monolayer lead iodide on a titanium ditelluride electrode / ML-r2SCAN+rVV10 / unrelaxed work of separation W_sep: 0.20 J m-2
monolayer TiS3 on Mo(110) / ML-r2SCAN+rVV10 / unrelaxed work of separation W_sep: 5.49 J m-2
monolayer hafnium disulfide on a rhodium(100) electrode / ML-r2SCAN+rVV10 / unrelaxed work of separation W_sep: 2.02 J m-2
monolayer phosphorene on a zirconium ditelluride electrode / ML-r2SCAN+rVV10 / unrelaxed work of separation W_sep: 0.28 J m-2
monolayer GeSe on Sb(0001) / ML-r2SCAN+rVV10 / unrelaxed work of separation W_sep: 0.36 J m-2
monolayer germanium monosulfide on a zinc(10-10) electrode / ML-r2SCAN+rVV10 / unrelaxed work of separation W_sep: 0.52 J m-2
monolayer α-In2Se3 (octahedral indium down) on a scandium(0001) electrode / ML-r2SCAN+rVV10 / unrelaxed work of separation W_sep: 6.59 J m-2
monolayer molybdenum disulfide on a copper(100) electrode / ML-r2SCAN+rVV10 / unrelaxed work of separation W_sep: 1.12 J m-2
monolayer h-BN on a thallium(0001) electrode / ML-r2SCAN+rVV10 / unrelaxed work of separation W_sep: 0.28 J m-2
monolayer molybdenum ditelluride on a silver(100) electrode / ML-r2SCAN+rVV10 / unrelaxed work of separation W_sep: 0.79 J m-2
monolayer indium monoselenide on a zinc(10-10) electrode / ML-r2SCAN+rVV10 / unrelaxed work of separation W_sep: 0.33 J m-2
monolayer ZrNCl on HfSiS / ML-r2SCAN+rVV10 / unrelaxed work of separation W_sep: 0.24 J m-2
monolayer hafnium disulfide on an arsenic(01-12) electrode / ML-r2SCAN+rVV10 / unrelaxed work of separation W_sep: 0.34 J m-2
monolayer antimonene on Pt(111) / ML-r2SCAN+rVV10 / unrelaxed work of separation W_sep: 2.00 J m-2
monolayer bismuth oxychloride on a tin(101) electrode / ML-r2SCAN+rVV10 / unrelaxed work of separation W_sep: 0.25 J m-2
monolayer α-In2Se3 (tetrahedral In down) on Co(10-10) / ML-r2SCAN+rVV10 / unrelaxed work of separation W_sep: 3.02 J m-2
monolayer phosphorene on a 1T-TaS2 electrode / ML-r2SCAN+rVV10 / unrelaxed work of separation W_sep: 0.31 J m-2
monolayer molybdenum diselenide on a tantalum diselenide electrode / ML-r2SCAN+rVV10 / unrelaxed work of separation W_sep: 0.32 J m-2
monolayer phosphorene on a titanium(0001) electrode / ML-r2SCAN+rVV10 / unrelaxed work of separation W_sep: 5.78 J m-2
monolayer WSe2 on NiSi2(110) / ML-r2SCAN+rVV10 / unrelaxed work of separation W_sep: 0.37 J m-2
monolayer bismuth oxychloride on a titanium(0001) electrode / ML-r2SCAN+rVV10 / unrelaxed work of separation W_sep: 5.40 J m-2
monolayer MoSi2N4 on a ruthenium aluminide (110) electrode / ML-r2SCAN+rVV10 / unrelaxed work of separation W_sep: 0.42 J m-2
monolayer bismuth selenide on an osmium(0001) electrode / ML-r2SCAN+rVV10 / unrelaxed work of separation W_sep: 2.55 J m-2
monolayer MoSSe (Se side down) on Ru(11-20) / ML-r2SCAN+rVV10 / unrelaxed work of separation W_sep: 1.75 J m-2
monolayer tin monosulfide on an iridium(110) electrode / ML-r2SCAN+rVV10 / unrelaxed work of separation W_sep: 3.60 J m-2
monolayer tin monoxide on a Td-WTe2 electrode / ML-r2SCAN+rVV10 / unrelaxed work of separation W_sep: 0.20 J m-2
monolayer tin disulfide on a zirconium silicon selenide electrode / ML-r2SCAN+rVV10 / unrelaxed work of separation W_sep: 0.23 J m-2
monolayer tin disulfide on a Cu3Au(111) electrode / ML-r2SCAN+rVV10 / unrelaxed work of separation W_sep: 1.33 J m-2
monolayer tin diselenide on a Cu3Au(111) electrode / ML-r2SCAN+rVV10 / unrelaxed work of separation W_sep: 1.36 J m-2
monolayer zirconium diselenide on a copper(100) electrode / ML-r2SCAN+rVV10 / unrelaxed work of separation W_sep: 1.08 J m-2
monolayer phosphorene on a copper(110) electrode / ML-r2SCAN+rVV10 / unrelaxed work of separation W_sep: 1.67 J m-2
monolayer PdSe2 on Mg(0001) / ML-r2SCAN+rVV10 / unrelaxed work of separation W_sep: 3.45 J m-2